- GaAs/In0.25Al0.75As0.375P0.625 heterojunction, pseudomorphic on GaAs(001): ML-HSE06 + SOC (remark: this method failed a lab check) valence band discontinuity ΔEv (positive if higher in GaAs) 0.67 eV
- YMgAuO3 (C2/m, monoclinic): ML-r2SCAN+U, with PBEsol+U's ε∞ total (electronic + ionic) dielectric constant 12.6
- FeCoMg2(103) surface (P4/mmm, tetragonal): ML-DFT (PBEsol) vacuum work function 3.71 eV
- crystalline AuNbN2 on amorphous HfO2: ML-DFT (r2SCAN) (remark: a learned potential made the glass; this method failed a lab check) EWF 4.37 eV
- LaInO3 (Pnma): ML-DFT (r2SCAN) mean linear CTE at 300 K 7.9 ppm/°C
- CdTe (cadmium telluride) (F-43m, cubic), interstitial H atom: an ML model of the study of a defect (r2SCAN, against HSE06's band edges) (remark: further charges may be stable) ΔEf of the defect at midgap under optimal growth conditions for its formation 1.86 eV
- amorphous tin-arsenic-selenium (13 at.% Sn, 20 at.% As and 67 at.% Se): ML-r2SCAN+rVV10 (remark: a learned potential made the glass) ΔE_form -0.12 eV atom⁻¹
- ZnTeO4 (Aea2, orthorhombic): ML-DFT (r2SCAN) predicted band gap Eg 0.94 eV
- Y2NiPd3Cd4 (P-4m2, tetragonal): ML-DFT (r2SCAN) ωp 4.57 eV
- TaRh3/InGaP2(110) interface: ML-r2SCAN with HSE06 band edges (remark: this method failed a lab check) n-type SBH 0.83 eV
- TiAl(101) on B2O3(01−11) (trigonal boria structure): ML-r2SCAN+rVV10 (remark: this method failed a lab check) work of separation 0.57 J/m2
- a-Y16.2Si11.3Al10.2O62.3: ML-DFT (r2SCAN) (remark: a learned potential made the glass) energy of formation per atom -3.37 eV atom⁻¹
- CdSe1−xTex (x = 0.625)/MgSe1−xTex (x = 0.75) heterojunction, pseudomorphic on Cd0.375Mg0.625Te(001): ML-HSE06 + SOC (remark: this method failed a lab check) conduction band discontinuity ΔEc (positive if higher in MgSe0.25Te0.75) 1.13 eV
- Ca4Zn9Cu9Au2 (R3m, rhombohedral): ML-DFT (r2SCAN) E_form -0.23 eV atom⁻¹
- monoclinic HfTe3(10-1) on a MgCu2-type ScNi2(110) substrate: ML-r2SCAN+rVV10 (remark: this method failed a lab check) work of separation 2.27 J/m2
- Bi2TeO6 (Cmce, orthorhombic): ML-DFT (r2SCAN) E_form -1.24 eV atom⁻¹